Every entry in this file is a machine-learned estimate of what the listed functional would return, not a calculated or measured result. Some random noise has been added.

Estimated attachment energy (one extra neutral interstitial joining a neutral cluster, positive if bound) for one sulfur atom in an interstitial position bound to a single B4V defect in Ge (ML-DFT-HSE06): 4.8 eV.
Turning to Ba on Si's site next to Mo on Si's site in diamond cubic Si (Fd-3m), the ML-DFT-HSE06 binding energy Eb for neutral defects (energy cost of separating the pair) amounts to 2.8 eV.
In the ML-DFT-HSE06 description of a nearest-neighbor Bi_{Ge}–Ru_{Si} pair in zincblende SiGe (an ordered alloy), the binding energy (positive if they attract) (between neutral defects) is about 1.75 eV.
What does ML-DFT-HSE06 give for the binding energy (positive if they attract) (between neutral defects) of Pt on Ge's site next to interstitial S in zinc-blende SiGe (F-43m, an ordered alloy)? 0.85 eV.
Question: For the dopant-decorated vacancy TeGa2V in Si (silicon), what is the cluster binding energy (isolated neutral vacancy and dopants minus the neutral cluster) in ML-DFT-HSE06? Answer: 5.8 eV.
As for Ba on Si's site next to interstitial Cu in diamond cubic Si (Fd-3m), the E_bind (energy cost of separating the pair) for neutral defects with ML-DFT-HSE06 comes out at 2.4 eV.
In the case of the complex formed when the Li_i defect joins the dopant-decorated vacancy C4V in diamond-cubic Ge (Fd-3m), the neutral-interstitial binding energy from ML-DFT-HSE06 is 2.9 eV.
Q: What is the ML-DFT-HSE06 binding energy of the complex (neutral defects, isolated defects minus complex) for Ru on Ge's site next to interstitial Au in diamond-cubic Ge (Fd-3m)? A: 1.9 eV.
If you need the binding energy Eb (neutral defects, positive if bound) for a lithium–strontium defect pair (Li_i–Sr_Si) in silicon-I, ML-DFT-HSE06 gives 1.7 eV.
System: interstitial vanadium held at a complex of one vacancy and three In on adjoining lattice sites in diamond-cubic germanium (No. 227) (remark: all defects neutral); functional: ML-DFT-HSE06; interstitial trapping energy: 2.3 eV.
Note that the ML-DFT-HSE06 pair binding energy for neutral pair from neutral constituents (positive means attraction) for the (Pd_i–S_i) defect complex in zinc-blende Si0.5Ge0.5 (F-43m, ordered alloy structure) is 0.81 eV.
The table lists the ML-DFT-HSE06 E_b (positive means attraction) for neutral pair from neutral constituents for interstitial Ta next to interstitial Zn in zinc-blende SiGe (F-43m, an ordered alloy) as 0.77 eV.
The binding energy Eb for neutral defects (> 0 is attractive) obtained with ML-DFT-HSE06 for the Br_Ge–Cl_i pair in Ge is about 2.4 eV.
Within the ML-DFT-HSE06 approximation, the binding energy (positive if they attract) (between neutral defects) for the Fe-vacancy pair (FeSi–VSi) in zinc-blende SiGe (compositionally ordered alloy) takes the value 0.58 eV.
Going by ML-DFT-HSE06, the binding energy of the complex (neutral pair from neutral constituents, > 0 is attractive) for a F-for-Ge substitution paired with a Sn-for-Ge substitution in zinc-blende SiGe (F4̄3m, ordered alloy structure) should be about 0.8 eV.
In the case of a vacancy decorated with two N on adjacent substitutional sites in diamond-cubic Ge (Fd-3m, cubic) (remark: all defects neutral), the cumulative binding energy from ML-DFT-HSE06 is 3.5 eV.
The ML-DFT-HSE06 functional places the stepwise interstitial binding energy for an interstitial vanadium atom bound to a vacant site bordered by four Mg in substitutional positions in diamond cubic Si (Fd-3m) (remark: all defects neutral) at 2.48 eV.
